| formula | symmetry | method | imaginary part of the dielectric constant due to interband transitions at 1.25 eV |
|---|---|---|---|
| CaPd4ZnAl2 intermetallic | #166 | ML-r2SCAN meta-GGA | 14.2 |
| Eu14TiIr7 intermetallic | #12 | ML-r2SCAN meta-GGA | 21.1 |
| Zr10InSbIr8 | #38 | ML-r2SCAN meta-GGA | 31.9 |
| VRh8Pt2 intermetallic | #2 | ML-r2SCAN meta-GGA | 73 |
| Ti4Nb6Zn5As5 (titanium niobium zinc arsenide) | #11 | ML-r2SCAN meta-GGA | 32.3 |
| MnPt5 intermetallic | #12 | ML-r2SCAN meta-GGA | 45.0 |
| Hf2NiSi (hafnium nickel silicide) | #123 | ML-r2SCAN meta-GGA | 29.6 |
| Y2TaRu3 intermetallic | #65 | ML-r2SCAN meta-GGA | 23.7 |